Machine-learning estimates, not calculations

Calculations on vacancy-assisted Cr on Si sites (with V_Si) [-2] in SiC (3C) with estimated HSE06 yield a long-range migration barrier of 4.06 eV.
Calculations on the 0 state of Ru(i) in zinc-blende BAs with estimated r2SCAN yield a long-range migration barrier of 1.82 eV.
Calculations on vacancy-mediated zirconium diffusion in ZnTe in F-43m (zinc-blende, on Zn's site, paired with a vacancy of Zn, charge -2) with surrogate r2SCAN yield a migration enthalpy of 1.47 eV.
Calculations on interstitial Br, q = -1 in bulk 2H-WS2 with ML-predicted r2SCAN yield an energy barrier for diffusion (excluding formation) of 1.07 eV.
Calculations on interstitially diffusing Br carrying total charge +3 in TiO2 (anatase) with ML-r2SCAN yield a long-range migration barrier of 1.38 eV.
Calculations on germanium hopping via vacancies in ZnS in F-43m (zinc-blende, on Zn's site, paired with a vacancy of Zn, charge 0) with surrogate HSE06 yield an energy barrier for diffusion (excluding formation) of 1.86 eV.
Calculations on Sb in interstitial configuration carrying total charge +3 in ZrO2 in P21/c (monoclinic) with ML-predicted r2SCAN yield a migration barrier of 2.44 eV.
Calculations on interstitial F diffusion in GaP in F-43m (zinc-blende, charge +1) with estimated HSE06 yield a migration barrier of 1.96 eV.
Calculations on Hf interstitial carrying total charge +4 in diamond with estimated r2SCAN yield a migration barrier of 2.71 eV.
Calculations on Se on interstitial sites in charge state +2 in Si2N2O (orthorhombic) with surrogate r2SCAN yield a diffusion barrier of 0.93 eV.
Calculations on interstitially diffusing As, q = +2 in ZnSe in F-43m (zinc-blende) with estimated r2SCAN yield a migration barrier of 0.73 eV.
Calculations on N(Ag) diffusing via V(Ag) in Ag (fcc) with estimated r2SCAN yield a long-range migration barrier of 0.64 eV.